Learned estimates of DFT results for possibly hypothetical materials (not simulated directly):

- Au1 Mg3 Sr1 Y2 Zn2 (R-3m): ML-r2SCAN meta-GGA v$_{l}$ 4.1 km/s
- Cd(0001)/orthorhombic perovskite-structured YAlO$_{3}$(010): ML-r²SCAN+rVV10 (remark: this method failed a lab check) work of adhesion W$_{ad}$ (at most 2γ_metal) 1.0 J/m2
- K2Li(NH2)3 (P42/m): ML-r²SCAN shifted to the HSE06 gap predicted onset energy in excess of the band gap E$_{g}$ 0.18 eV
- MgFeGeO4 (Pnma): ML-r²SCAN+U and HSE06 ε$_{0}$ − ε$_{∞}$ 5
- Ca1 K1 O8 Re1 W1 (I4$_{1}$/a), T = 300 K: ML-r2SCAN meta-GGA lattice component of thermal diffusivity 0.5 mm²/s
- Ta3PdN (Cmcm): ML-r2SCAN meta-GGA mass density 15 g/cm^3
- calcium manganese zinc phosphide (CaMnZnP$_{2}$) (R-3c), P-on-Ca antisite defect, defect formation energy minimized over growth conditions: ML-r²SCAN+rVV10 with HSE06 band edges (remark: further charges may be stable) E$_{form}$ at the VBM (q = -1) 2.9 eV
- sodium calcium chromium fluoride (NaCa$_{2}$CrF$_{8}$) (P2$_{1}$/c): ML-r²SCAN+U elastic stiffness C12 46 GPa
- Cd2 Co3 Ga2 Mn4 Zn1 (Pmm2): ML-r2SCAN meta-GGA Q$_{LSP}$ (−ε′/ε″) at 633 nm 0.1
- Zn2Co3Ga9 (Cmcm): ML-r2SCAN meta-GGA resistivity × MFP, worst axis 29 ×10⁻¹⁶ Ω m²
- strontium vanadium platinum silicide (Sr$_{2}$VPt$_{4}$Si$_{3}$) (P-4m2): ML-r2SCAN meta-GGA Im ε$_{inter}$ at ħω = 0.75 eV 41
- potassium nickel bromide (KNiBr$_{3}$) (Pm-3m): ML-r²SCAN+U and HSE06 frequency of the highest polar LO mode 230 cm-1